Estimates, from a fitted model

Columns: ML-estimated zero-frequency dielectric constant; ML-estimated modulus of compression [GPa]
Tl2H2PbC8Br4O6 = 8.7 16.7
ZnNb₂Sr₃O₉ = 45.6 146
NiSr₂Ge₂O₇ = 9.1 94
Ni2Sn3Se8 = 18.5 42.1
Ca₄B₂N₄O = 12.8 90
Yb₂Cu₀.₉Ni₀.₁Te₂S₂O₁₄ = 9.6 51
SnBaW₂O₈ = 15.9 55
CsTa₀.₃V₀.₇O₃ = 13.5 32.6